# Approximate values from a learned model for real and hypothetical materials (not first-principles results)

With ML-r2SCAN meta-GGA, we obtain for the (010) surface plane of orthorhombic InBa3AsP2 [Cmce, no. 64] a γ_surf of 0.41 J/m².

Calculations on the (001) surface plane of tetragonal Sn2Ni2Ca [P4/nmm, no. 129] with ML-r2SCAN meta-GGA yield a γ_surf of 1.07 J/m².

Calculations on the (100) surface of Ca8Ge6As13P3 [C2] with ML-r2SCAN+rVV10 yield a γ_surf of 0.72 J/m².

Calculations on the (010) surface plane of monoclinic VCuK2Se2S2 [C2, no. 5] with ML-r2SCAN+rVV10 yield a γ_surf of 0.28 J/m².